{"compound": "cubic Ag (100) on orthorhombic BaGeO₃ (001)", "method": "ML-r2SCAN+rVV10 with HSE06 band edges", "remark": "this method failed a lab check", "Schottky barrier height for electrons [eV]": 1.59}
{"compound": "hexagonal Tm (0001) on cubic InP (110)", "method": "ML-r2SCAN+rVV10 with HSE06 band edges", "remark": "this method failed a lab check; 4f levels left out", "Schottky barrier height for electrons [eV]": 0.32}
{"compound": "orthorhombic Nb₅B₆ (010) on monoclinic La₂SiO₅ (010)", "method": "ML-r2SCAN+rVV10 with HSE06 band edges", "remark": "this method failed a lab check", "Schottky barrier height for electrons [eV]": 1.70}
{"compound": "Fm-3m Ag(111) on Pn-3m SiC2N4(111)", "method": "ML-r2SCAN+rVV10 with HSE06 band edges", "remark": "this method failed a lab check", "Schottky barrier height for electrons [eV]": 3.22}
{"compound": "cubic Ir (111) on cubic PbSe (100)", "method": "ML-r2SCAN+rVV10 with HSE06 band edges", "remark": "this method failed a lab check", "Schottky barrier height for electrons [eV]": -0.16}
{"compound": "orthorhombic Cu₃Ge (001) on orthorhombic AlGaN₂ (110) [wurtzite (10-10)], lattice match 2", "method": "ML-r2SCAN+rVV10 with HSE06 band edges", "remark": "this method failed a lab check", "Schottky barrier height for electrons [eV]": 2.04}
{"compound": "P-62m Pd2Si(10-10) on Pnma SnSe(100), fit 2", "method": "ML-r2SCAN+rVV10 with HSE06 band edges", "remark": "this method failed a lab check", "Schottky barrier height for electrons [eV]": 0.35}
{"compound": "cubic TbAs (100) on orthorhombic Bi₂SiO₅ (100)", "method": "ML-r2SCAN+rVV10 with HSE06 band edges", "remark": "this method failed a lab check; 4f levels left out", "Schottky barrier height for electrons [eV]": 0.91}
{"compound": "orthorhombic Pd₃Te₂ (110) on cubic GaN (100)", "method": "ML-r2SCAN+rVV10 with HSE06 band edges", "remark": "this method failed a lab check", "Schottky barrier height for electrons [eV]": 1.02}
{"compound": "cubic Cu (111) on tetragonal Sr₄As₂O (001)", "method": "ML-r2SCAN+rVV10 with HSE06 band edges", "remark": "this method failed a lab check", "Schottky barrier height for electrons [eV]": 0.37}
{"compound": "rhombohedral Ti₂O₃ (112̄0) on orthorhombic InS (010)", "method": "ML-r2SCAN+rVV10 with HSE06 band edges", "remark": "this method failed a lab check", "Schottky barrier height for electrons [eV]": 0.51}
{"compound": "cubic CoSi₂ (111) on orthorhombic MoO₃ (100)", "method": "ML-r2SCAN+rVV10 with HSE06 band edges", "remark": "this method failed a lab check", "Schottky barrier height for electrons [eV]": 0.25}